cubic intermetallic Th5Pt24 (space group I-43m); ML-r2SCAN; predicted energy band gap: 0.00 eV
rhombohedral sodium indium sulfide (NaInS2) (space group R-3m); ML-r2SCANh (remark: without LO-TO splitting); maximum zone-center phonon frequency (no LO-TO splitting): 294 cm⁻¹
tetragonal strontium cobalt fluoride (SrCoF4) (space group I-42m); ML-HSE06; predicted energy band gap: 5.22 eV
BaTa3O8 (space group Cmmm); ML-r2SCAN; formation energy from the elements: -3.14 eV per atom
tetragonal cesium hexachlorotitanate (space group P43212), at a temperature of 300 K; ML-r2SCAN+rVV10; isotopically pure κph: 0.54 W/m-K
orthorhombic intermetallic Nd2Ga2In3 (space group Cmcm); ML-r2SCAN; bulk modulus: 64 GPa
V(110)/ML MoSe2 junction; ML-r2SCAN+rVV10 with HSE06 band edges (remark: this method failed a lab check); n-SBH: 0.84 eV
cubic intermetallic Nb6IrZn(111) (space group Pm-3); ML-BEEF-vdW, on RPBE's structures; adsorption energy ΔE_N calculated with the BEEF-vdW functional: -2.33 eV
monoclinic barium magnesium gallium arsenide (Ba2MgGa2As4) (space group C2/m), Mg–Ga exchange defect, charge: 0; ML-r2SCAN+rVV10; swap energy ΔE_swap for two nearby atoms: 0.25 eV
Fm-3m VH2(110) on Pca21 HfO2(100); ML-r2SCAN+rVV10 with HSE06 band edges (remark: this method failed a lab check); n-SBH: 1.80 eV
rhombohedral Sr3La4Al4InAg5 (space group R-3m); ML-r2SCAN; formation energy from the elements: -0.35 eV per atom
Co in Rh at 400 K; ML-r2SCAN; free energy of grain boundary segregation: -0.18 eV
triclinic C12H14N4NiO6 (space group P-1); ML-HSE06; predicted energy band gap: 3.85 eV
Ca2Ga12Cu6Pt (space group R3m); ML-r2SCAN; plasma frequency: 4.69 eV
amorphous Al83Ca17 oxide; ML-r2SCAN+rVV10 (remark: a learned potential made the glass); mass density ρm: 3.03 g/cm3
LiCaGa3 (space group I-4m2); ML-LDA; G-modulus: 39.3 GPa
Gd3IrO6 (space group R-3), Gd migration by the vacancy mechanism, charge: 2, path: the easiest; ML-HSE06 on a learned potential's paths; migration barrier: 2.18 eV
PtV on amorphous ZrO2 with 2 O/nm² between them; ML-r2SCAN (remark: a learned potential made the glass); unrelaxed Wad: 3.38 J/m²
Al3Sc(111) on HfGeO4(001) (scheelite structure); ML-r2SCAN+rVV10 with HSE06 band edges; n-SBH: 1.65 eV
Se0.7In0.18Zr0.12 glass; ML-r2SCAN with HSE06's shift (remark: a learned potential made the glass; this method failed a lab check); predicted E_Tauc: 1.53 eV
orthorhombic C8H6IN3(100) (space group Pna21); ML-r2SCAN+rVV10; IP: 5.57 eV
hafnium scandium zirconium oxynitride glass (Sc/(Hf+Sc+Zr) = 0.11, Zr/(Hf+Sc+Zr) = 0.04, N/(N+O) = 0.38); ML-r2SCAN+rVV10 (remark: a learned potential made the glass); mass density ρm: 9.23 g/cm3
tetragonal ThNi2B2C (space group I4/mmm); ML-PBEsol with spin–orbit coupling; electrical resistivity at 300 K: 24.9 μΩ-cm
triclinic zinc vanadium oxide (ZnVO3) (space group P-1); ML-r2SCAN+U; average electron effective mass: 4.1 m_0